Estimated by a model fitted to DFT

ML-HSE06 run on c-In2O3, C_In substitutional defect with the Zr-on-In substitution as its nearest neighbour (remark: shallow levels aren't counted) finished: E(+2/+1) − E_VBM = 2.59 eV
ML-HSE06 run on zinc-blende CdTe, vanadium interstitial next to Te-site P (remark: shallow levels aren't counted) finished: (+/0) level relative to the valence band maximum = 0.78 eV
surrogate HSE06 run on beta-Ga2O3 (space group C2/m), Li atom at an interstitial site beside an O vacancy (remark: shallow levels aren't counted) finished: thermodynamic +3/+1 level above the valence band = 2.39 eV
ML-estimated HSE06 run on α-Al2O3, complex of an O vacancy and a Fe atom at an interstitial site (remark: shallow levels aren't counted) finished: thermodynamic charge transition level (+4/+3) from the valence band = 2.12 eV